{"compound": "interface of In₀.₀₆₂₅Al₀.₁₂₅Ga₀.₈₁₂₅As₀.₃₁₂₅Sb₀.₆₈₇₅ with In₀.₁₈₇₅Al₀.₈₁₂₅As₀.₇₅Sb₀.₂₅ grown on InAs(001)", "method": "ML-HSE06 + spin-orbit coupling", "remark": "this method failed a lab check", "Ev(first layer) - Ev(second layer) [eV]": 0.5}
{"compound": "interface of MgS with Al₀.₆₈₇₅Ga₀.₃₁₂₅P₀.₂₅Sb₀.₇₅ grown on GaAs(001)", "method": "ML-HSE06 + spin-orbit coupling", "remark": "this method failed a lab check", "Ev(first layer) - Ev(second layer) [eV]": -2.5}
{"compound": "interface of Al₀.₁₈₇₅Ga₀.₈₁₂₅As₀.₇₅P₀.₂₅ with In₀.₂₅Al₀.₅₆₂₅Ga₀.₁₈₇₅As₀.₄₃₇₅Sb₀.₅₆₂₅ grown on InP(001)", "method": "ML-HSE06 + spin-orbit coupling", "remark": "this method failed a lab check", "Ev(first layer) - Ev(second layer) [eV]": -0.3}
{"compound": "interface of InGaP (In content 6.25%) with AlP grown on InP(001)", "method": "ML-HSE06 + spin-orbit coupling", "remark": "this method failed a lab check", "Ev(first layer) - Ev(second layer) [eV]": 0.5}
{"compound": "interface of ZnTe with InAlSb (In content 12.5%) grown on InP(001)", "method": "ML-HSE06 + spin-orbit coupling", "remark": "this method failed a lab check", "Ev(first layer) - Ev(second layer) [eV]": -0.5}
{"compound": "interface of Si₀.₉₃₇₅Ge₀.₀₃₁₂₅Sn₀.₀₃₁₂₅ with MgS₀.₈₇₅Se₀.₀₆₂₅Te₀.₀₆₂₅ grown on Ge(110)", "method": "ML-HSE06 + spin-orbit coupling", "remark": "this method failed a lab check", "Ev(first layer) - Ev(second layer) [eV]": 1.9}
{"compound": "Si0.15625Ge0.84375/Al0.9375Ga0.0625P on Si0.75Ge0.25(001)", "method": "ML-HSE06 + spin-orbit coupling", "remark": "this method failed a lab check", "Ev(first layer) - Ev(second layer) [eV]": 1.6}
{"compound": "interface of InP with In₀.₀₆₂₅Al₀.₄₃₇₅Ga₀.₅Sb grown on InP(110)", "method": "ML-HSE06 + spin-orbit coupling", "remark": "this method failed a lab check", "Ev(first layer) - Ev(second layer) [eV]": -1.2}
{"compound": "Al0.9375Ga0.0625P/In0.4375Ga0.5625As on GaAs0.61P0.39(001)", "method": "ML-HSE06 + spin-orbit coupling", "remark": "this method failed a lab check", "Ev(first layer) - Ev(second layer) [eV]": -1.2}
{"compound": "interface of InAsSb (Sb content 6.25%) with CdS grown on InP(001)", "method": "ML-HSE06 + spin-orbit coupling", "remark": "this method failed a lab check", "Ev(first layer) - Ev(second layer) [eV]": 1.6}
{"compound": "interface of In₀.₇₅Ga₀.₂₅As₀.₄₃₇₅P₀.₅₆₂₅ with GaAs grown on InP(001)", "method": "ML-HSE06 + spin-orbit coupling", "remark": "this method failed a lab check", "Ev(first layer) - Ev(second layer) [eV]": -0.4}
{"compound": "AlAs0.625Sb0.375/In0.875Ga0.125As on InP(001)", "method": "ML-HSE06 + spin-orbit coupling", "remark": "this method failed a lab check", "Ev(first layer) - Ev(second layer) [eV]": -0.2}
{"compound": "interface of Al₀.₁₈₇₅Ga₀.₈₁₂₅As₀.₂₅Sb₀.₇₅ with GaAsSb (Sb content 31.25%) grown on AlAs₀.₉₃₇₅P₀.₀₆₂₅(001)", "method": "ML-HSE06 + spin-orbit coupling", "remark": "this method failed a lab check", "Ev(first layer) - Ev(second layer) [eV]": 0.4}
{"compound": "Al0.1875Ga0.8125Sb/ZnS0.0625Se0.375Te0.5625 on AlAs0.75Sb0.25(001)", "method": "ML-HSE06 + spin-orbit coupling", "remark": "this method failed a lab check", "Ev(first layer) - Ev(second layer) [eV]": 1.2}
{"compound": "interface of In₀.₆₂₅Ga₀.₃₇₅As₀.₀₆₂₅P₀.₉₃₇₅ with InGaP (In content 75%) grown on AlP₀.₈₇₅Sb₀.₁₂₅(110)", "method": "ML-HSE06 + spin-orbit coupling", "remark": "this method failed a lab check", "Ev(first layer) - Ev(second layer) [eV]": 0.0}
{"compound": "interface of GaN with In₀.₀₆₂₅Al₀.₁₈₇₅Ga₀.₇₅N grown on ZnO(0001)", "method": "ML-HSE06 + spin-orbit coupling", "remark": "this method failed a lab check", "Ev(first layer) - Ev(second layer) [eV]": 0.1}
{"compound": "interface of AlPSb (Sb content 43.75%) with AlGaP (Al content 62.5%) grown on GaAs₀.₈₇₅Sb₀.₁₂₅(001)", "method": "ML-HSE06 + spin-orbit coupling", "remark": "this method failed a lab check", "Ev(first layer) - Ev(second layer) [eV]": 0.5}
{"compound": "interface of SiGe (Ge content 90.625%) with SiGe (Ge content 87.5%) grown on GaAs(110)", "method": "ML-HSE06 + spin-orbit coupling", "remark": "this method failed a lab check", "Ev(first layer) - Ev(second layer) [eV]": 0.0}
{"compound": "interface of AlGaSb (Al content 25%) with In₀.₁₈₇₅Al₀.₈₁₂₅As₀.₆₈₇₅Sb₀.₃₁₂₅ grown on GaAs₀.₃₁₂₅Sb₀.₆₈₇₅(001)", "method": "ML-HSE06 + spin-orbit coupling", "remark": "this method failed a lab check", "Ev(first layer) - Ev(second layer) [eV]": 0.7}
{"compound": "interface of AlGaAs (Al content 43.75%) with In₀.₅₆₂₅Ga₀.₄₃₇₅As₀.₆₂₅P₀.₃₇₅ grown on GaAs(001)", "method": "ML-HSE06 + spin-orbit coupling", "remark": "this method failed a lab check", "Ev(first layer) - Ev(second layer) [eV]": -0.2}
{"compound": "interface of In₀.₂₅Al₀.₁₈₇₅Ga₀.₅₆₂₅As with In₀.₈₁₂₅Al₀.₁₈₇₅As₀.₂₅P₀.₇₅ grown on AlAs₀.₆₈₇₅Sb₀.₃₁₂₅(001)", "method": "ML-HSE06 + spin-orbit coupling", "remark": "this method failed a lab check", "Ev(first layer) - Ev(second layer) [eV]": 0.3}
{"compound": "interface of InGaAs (In content 37.5%) with AlAs grown on Zn₀.₁₂₅Cd₀.₈₇₅Se(001)", "method": "ML-HSE06 + spin-orbit coupling", "remark": "this method failed a lab check", "Ev(first layer) - Ev(second layer) [eV]": 0.4}
{"compound": "interface of InAlAs (In content 56.25%) with AlPSb (Sb content 75%) grown on InP(001)", "method": "ML-HSE06 + spin-orbit coupling", "remark": "this method failed a lab check", "Ev(first layer) - Ev(second layer) [eV]": -0.4}
{"compound": "interface of ZnSSe (Se content 12.5%) with InGaAs (In content 37.5%) grown on In₀.₀₈₂Ga₀.₉₁₈As(001)", "method": "ML-HSE06 + spin-orbit coupling", "remark": "this method failed a lab check", "Ev(first layer) - Ev(second layer) [eV]": -1.3}